Estimated by a model fitted to DFT

{"compound": "c-Si", "system": "B at a site normally held by Si as a nearest neighbour of the Pd_Si substitutional defect", "method": "surrogate HSE06", "energy gain upon B_Si(-1) + Pd_Si(+1) → B_Si–Pd_Si(0) [eV]": 0.45}
{"compound": "ZB InP", "system": "complex of In in place of one P atom and Li substituting for In", "method": "ML-estimated HSE06", "pair binding energy at total charge +2 [eV]": 2.57}